Approximate values from a learned model for materials that may not exist (not simulated directly)

monoclinic Pb4AlSc3Na4S12 in Cm / ML-r2SCAN+D4 / predicted bandgap 1.92 eV
amorphous In23.5Ge13.8O62.8 / ML-r2SCAN+rVV10 (remark: a learned potential made the glass) / formation energy E_f -1.78 eV per atom
monoclinic Cu3Pb2B4O11 in P2/c / ML-r²SCAN / m_e* 16.0 mₑ
SrHf0.25Ti0.75O3/Ba0.5Ca0.5Zr0.25Hf0.75O3 on LaInO3(001) / an ML model of a dielectric-dependent hybrid + spin-orbit coupling (remark: this method failed a lab check) / E_c(Ba0.5Ca0.5Zr0.25Hf0.75O3) - E_c(SrHf0.25Ti0.75O3) 1.79 eV